Rough figures, taken from calculations and perturbed at random

Calculations on the H-F pair (Hᵢ–Fᵢ) in baddeleyite-type hafnium oxide with approximate HSE06 (remark: F_i–H_i can rearrange into a lower defect) yield an ε(0/+) − E_v of 0.85 eV.

With approximate HSE06, we obtain for the Mn-C pair (Mn_Ga–C_N) in wurtzite gallium nitride (P6₃mc, #186) an ε(-/0) − E_v of 1.86 eV.

Calculations on Mg on In's site next to a vacancy of In in bixbyite In2O3 (Ia-3) with approximate HSE06 (remark: Mg_In–v_In(-4) may not be converged) yield an ε(4-/3-) − E_v of 2.79 eV.

With approximate HSE06, we obtain for the vacancy-Ag pair (V_Zn–Ag_Zn) in zinc-blende ZnS (F4̄3m, #216) (remark: the host may rearrange around Ag_Zn–v_Zn(0); Ag_Zn–v_Zn can rearrange into a lower defect) an ε(-/0) − E_v of 0.72 eV.

With approximate HSE06, we obtain for N on C's site next to interstitial C in C (Fd-3m) an ε(-/0) − E_v of 3.93 eV.

With approximate HSE06, we obtain for the H-N pair (Hᵢ–N_P) in cubic indium phosphide (F4̄3m, #216) (remark: at or just beyond a band edge in HSE06) an ε(-/0) − E_v of 1.77 eV.

Calculations on the Fe-Be pair (Fe_Ga–Be_Ga) in β-gallium oxide (C2/m, #12) with approximate HSE06 yield an ε(0/+) − E_v of 0.71 eV.

With approximate HSE06, we obtain for the Ti-Ga pair (Ti_Hf–Ga_Hf) in monoclinic ordered Hf₀.₅Zr₀.₅O₂ (Pc, #7) (an ordered alloy) (remark: the host may rearrange around Ga_Hf–Ti_Hf(+1)) an ε(0/+) − E_v of 0.72 eV.

Calculations on the O-C pair (Oᵢ–Cᵢ) in 4H-silicon carbide (P6₃mc, #186) with approximate HSE06 yield an ε(2-/-) − E_v of 3.05 eV.

With approximate HSE06, we obtain for the vacancy-N pair (V_O–N_O) in sinoite (disilicon dinitride oxide) an ε(2-/-) − E_v of 6.2 eV.

With approximate HSE06, we obtain for B on Si's site next to C on Si's site in beta-Si3N4 (P63/m) an ε(-/0) − E_v of 0.9 eV.

Calculations on the Nb-N pair (Nb_Sn–N_O) in rutile tin dioxide (P4₂/mnm, #136) with approximate HSE06 yield an ε(0/+) − E_v of 1.32 eV.